Machine-learning estimates, not calculations

Task: estimate the estimated r²SCAN+rVV10 result for P6$_{2}$22 niobium digermanide (10-10) covered by Pbcn ditungsten carbide (010).
Answer: work per unit area to separate the interface into two free surfaces 4.16 J m-2

Q: What does estimated r²SCAN+rVV10 give for Pm-3m ScPd$_{3}$(100) covered by Pm-3m YMg(111)?
A: The work per unit area to separate the interface into two free surfaces is 3.34 J m-2.

Q: What does estimated r²SCAN+rVV10 give for Cmcm strontium pyrotantalate (010) covered by P4/nmm lanthanum copper oxyselenide (100)?
A: The work per unit area to separate the interface into two free surfaces is 0.88 J m-2.

Q: What does estimated r²SCAN+rVV10 give for P6/mmm VB2(10-12) on Im-3m Fe(100)?
A: The work per unit area to separate the interface into two free surfaces is 5.54 J m-2.